Task: estimate the ML-r²SCAN result for Ir3Ag3Co2BaF18 (space group No. 2).
Answer: gap to the next-higher conduction band in the same spin channel 0.23 eV

Q: What does ML-r²SCAN give for BiLaF6 (space group No. 141)?
A: The SOC-corrected cohesive energy is 4.76 eV per atom.

Q: What does ML-r2SCAN+rVV10 with HSE06 band edges give for I4/mcm Mo5Si3(110) on P63/mmc AgCoO2(0001) (remark: this method failed a lab check)?
A: The Schottky barrier to the valence band is 1.42 eV.

Q: What does ML-r²SCAN give for LaScAu2Ga2 (space group P-3m1)?
A: The ħω_p (intraband, unscreened) is 3.78 eV.

Task: estimate the ML-r2SCAN+rVV10 result for SnZnBaSe4 (space group No. 11).
Answer: energy separation between the two lowest conduction bands 0.39 eV

Q: What does ML-r²SCAN give for SnAu2Zn2 (space group No. 127)?
A: The highest plasma frequency ω_p in any direction is 7.75 eV.

Q: What does ML-r²SCAN give for GaCr2N MAX phase?
A: The phonon free energy at 50 K is 54.8 meV atom⁻¹.

Task: estimate the ML-r²SCAN result for YCu3 (space group P63/mmc).
Answer: ε_2 at 633 nm 11.5

Task: estimate the ML-r²SCAN result for Hf3Li3Te10Se4 (space group No. 167).
Answer: energy of the lowest plasmon mode 16.0 eV

Task: estimate the ML-r2SCAN+rVV10 result for Bi2GaBa (space group No. 2).
Answer: DOS at E_F 0.279 per eV per atom

Task: estimate the ML-r²SCAN result for AlPtPdLa (space group No. 160).
Answer: interband imaginary permittivity ε″ at 0.75 eV 45.7

Task: estimate the ML-r2SCAN+U and HSE06 result for BeZn2O3 (space group No. 4).
Answer: frequency of the strongest IR mode 651 1/cm

Q: What does ML-r²SCAN give for Pd2Zr2Li (space group No. 139)?
A: The DOS at E_F is 0.547 per eV per atom.

Task: estimate the ML-r2SCAN+U shifted to the HSE06 gap result for Mg3TeO6 (space group R3).
Answer: Abbe number V_d 49.9

Task: estimate the ML-r²SCAN result for Pd7Mn2Sc15 (space group No. 31).
Answer: perceptual lightness L* 75.9

Task: estimate the ML-r²SCAN result for InSc3Zr2Mg3La (space group No. 6).
Answer: fraction of daylight transmitted by a 10-nm-thick film 23.8 %

Q: What does ML-r2SCAN+rVV10 shifted to the HSE06 gap give for C10K8CdClN3O2 (space group No. 2)?
A: The photovoltaic efficiency limit of a 0.5 μm film from direct optical transitions is 0.8 %.

Task: estimate the ML-r²SCAN result for Zn3AuPd3 (space group No. 65).
Answer: predicted band gap with SOC 0.00 eV

Task: estimate the ML-r2SCAN+U result for GaCu2HoBa2O7 (space group No. 26) (remark: 4f levels left out).
Answer: predicted minimum direct band gap 1.56 eV

Q: What does ML-r2SCAN+rVV10 give for Pd2In3ZrHf2Ba4 (space group No. 55)?
A: The interband imaginary permittivity ε″ at 1.5 eV is 20.6.

Q: What does ML-r²SCAN give for Hf2Ni2InBi (space group I-42d)?
A: The Δn is 0.011.

Q: What does ML-r²SCAN give for ZnNi2Cu3Ge3 (space group No. 194)?
A: The maximum local magnetic moment is 0.245 Bohr magnetons.

Q: What does ML-r²SCAN give for Zn2RhHf (space group No. 63)?
A: The reflectivity at the bottom of the spectral dip is 47.2 %.

Task: estimate the ML-r²SCAN result for Ba3Ca2Co4 (space group C2/m).
Answer: cohesive energy 3.11 eV per atom